Properties predicted by machine learning (not first-principles results).

a-Si–Se–S (19 at.% Si, 8 at.% Se and 73 at.% S) | ML-r2SCAN+D3 (remark: a learned potential made the glass) | estimated energy gap excluding band tails 2.57 eV
interface of LaIn0.5Y0.5O3 with SrZr0.5Hf0.5O3, coherently strained to (001)-oriented SrTiO3 | an ML model of a dielectric-dependent hybrid with spin–orbit coupling (remark: this method failed a lab check) | E_c(second layer) - E_c(first layer) -0.82 eV
a-Ga–Se–S (13 at.% Ga, 51 at.% Se and 36 at.% S) | ML-r2SCAN with HSE06's shift (remark: a learned potential made the glass; this method failed a lab check) | estimated Tauc-plot optical bandgap 1.46 eV
Ge/In0.3125Ga0.6875As0.3125P0.6875 on GaAs(110) | ML-HSE06 with spin–orbit coupling (remark: this method failed a lab check) | E_v(first layer) - E_v(second layer) 0.82 eV
La8H7EuO9S (space group #2) | ML-r2SCAN+rVV10 | hole effective mass m_h* 8.3 m_e
SrY2V3In5Ir6 (space group P-3m1), (01-13) surface | ML-r2SCAN | workfunction 3.78 eV
KAuO2(010) deposited on LaCuOSe(102) | ML-r2SCAN+rVV10 with HSE06 band edges | E_v(film) - E_v(substrate) -0.74 eV
Sc2Pt/Si(111) contact | ML-r2SCAN with HSE06 band edges (remark: this method failed a lab check) | Schottky barrier height for electrons 0.24 eV